Throughout this document, values are a machine-learned model's estimates of what the named functional would produce, not calculations or measurements. Some random noise has been added.

In ML-HSE06, the pair binding energy associated with the nearest-neighbour pair of a single Hf interstitial and C substituting for O in wurtzite BeO (remark: all defects neutral) is 8.0 eV.
For the first-neighbour pair formed by the Zr vacancy and the F-on-O substitution in zircon, ZrSiO4 (remark: all defects neutral), the defect-defect binding energy at the ML-HSE06 level of theory is 5.75 eV.
Result for one Ti atom in an interstitial position immediately neighbouring Br on the O sublattice in HfSiO4 (I41/amd) (remark: all defects neutral), ML-HSE06 level, defect-defect binding energy: about -0.48 eV.
System: a single In atom replacing Si and the S-on-C substitution in adjacent positions in the SiC (F-43m) lattice; functional: ML-HSE06; pairing energy (isolated neutral defects minus neutral pair, positive if bound): 2.97 eV.
With exchange and correlation described by ML-HSE06, the complex binding energy (sum of the two neutral formation energies minus that of the neutral pair) for an empty Zr lattice site in the first coordination shell of the Bi_Zr substitutional defect in Hf0.5Zr0.5O2 in hafnia's polar orthorhombic form, with Hf and Zr in alternate (001) planes is 3.3 eV.
The table lists the ML-HSE06 defect-pair binding energy (all species neutral, positive for attraction) for one N atom in an interstitial position directly beside Cu at an interstitial site in LaAlO3 as 4.25 eV.
